Estimates, from a fitted model

Columns: ML-estimated highest zone-centre phonon frequency [cm^-1]; ML-estimated volume per atom [Å³ per atom]; ML-estimated point of fusion [K]; ML-estimated thermal conductivity λ [W m⁻¹ K⁻¹]
Ca2CuWO6 866, 11.61, 1951, 2.50
KLi6VO6 848, 10.62, 1168, 2.12
BiRhSe 223, 20.7, 1427, 3.77
Pt2In2S5 361, 20.5, 1287, 5.4
Mg2NiO2I2 668, 19.80, 1363, 3.68
Cs4Ni2WBr12 256, 32.1, 834, 0.57
SrSb2O4 710, 18.28, 1114, 1.92
BaTiTe3 243, 31.6, 1376, 0.53
CuH4Ba2(BrO2)2 2758, 15.83, 895, 1.59
AgInH2CO5 2811, 11.09, 925, 1.44
RbSFO3 1193, 17.03, 576, 1.03
LiCSN 2142, 17.72, 554, 3.89
Zn6GaN5 643, 11.71, 1632, 8.6
cubic In0.76Ga0.24As [F-43m] 242, 26.5, 1184, 9.0
K1.96Rb0.04GeF6 618, 14.36, 861, 2.49
Mg6SiO8 724, 9.59, 2295, 9.6
K2Mn3CoO8 685, 13.23, 1422, 2.97
Sr3Nb2ZnO9 823, 12.86, 1968, 2.09
NdGa3(CrO3)4 741, 10.15, 2083, 3.94
Sc2ZnCu3O7 691, 11.26, 1736, 3.82
K3TbGe2O7 841, 16.55, 1532, 1.84
Cs0.25Rb0.75Pb2Br5 155, 32.7, 731, 0.312
InH3 2179, 14.14, 346, 4.84
BeDy2Se4 420, 24.6, 1663, 1.65